Machine-learning estimates, not calculations

Ti(0001) on C(0001) (graphite structure) by surrogate r2SCAN+rVV10 (remark: this method failed its lab check) => work of separation (WoS) 1.79 J m-2
P63/mmc Hf2S(10-10) on Fd-3m TiW(100) [bcc (100)] by surrogate r2SCAN+rVV10 => work of interfacial separation 2.81 J m-2
zircon-structured YVO₄ (100)/Na (110) interface by surrogate r2SCAN+rVV10 (remark: this method failed a lab check: a work of adhesion's change between two substrates) => work of separation (WoS) 0.75 J m-2
α-Ti₃AlC₂ (0001)/antifluorite Ir₂P (100) interface by surrogate r2SCAN+rVV10 => work of interfacial separation 6.21 J m-2
L12 VRh₃ (100)/rhombohedral LiPb (011̄2) interface by surrogate r2SCAN+rVV10 => work of interfacial separation 2.67 J m-2
cubic Pd₁₃Te₃ (100)/cubic ScPtSb (100) interface by surrogate r2SCAN+rVV10 (remark: this method failed a lab check: work of separation) => work of interfacial separation 2.65 J m-2
tetragonal YSi₂ (103)/tetragonal SnO₂ (101) interface by surrogate r2SCAN+rVV10 (remark: this method failed a lab check: work of separation) => work of interfacial separation 2.29 J m-2
trigonal NiTe₂ (0001)/tetragonal YPO₄ (110) interface by surrogate r2SCAN+rVV10 (remark: this method failed a lab check: work of separation) => work of interfacial separation 0.29 J m-2
hexagonal Zr₃Al₃C₅ (0001)/Mn5Si3-type Y₅Si₃ (0001) interface by surrogate r2SCAN+rVV10 => work of interfacial separation 2.47 J m-2
C2/m Pt3Si(11-1) on Fm-3m Rb2O(111) by surrogate r2SCAN+rVV10 (remark: this method failed a lab check: work of separation) => work of interfacial separation 0.81 J m-2
fluorite-type PtIn₂ (110)/bcc Mo (100) interface by surrogate r2SCAN+rVV10 => work of interfacial separation 3.1 J m-2
TiO2-terminated cubic perovskite-structured SrTiO₃ (001)/CuAu (101) interface by surrogate r2SCAN+rVV10 (remark: this method failed a lab check: a work of adhesion's change between two substrates) => work of separation (WoS) 1.09 J m-2